melt-quenched amorphous Ge0.77Si0.23O2 was studied in ML-r2SCAN+rVV10 (remark: a learned potential made the glass), where its E_form equals -2.0 eV per atom.